Estimated by a model fitted to DFT

surrogate HSE predicts that an Al_Hf-Mn_i pair in o-hafnium dioxide (Pca2_1, no. 29) (remark: shallow levels aren't counted) has a (+1/0) level relative to the valence band maximum of 3.24 eV.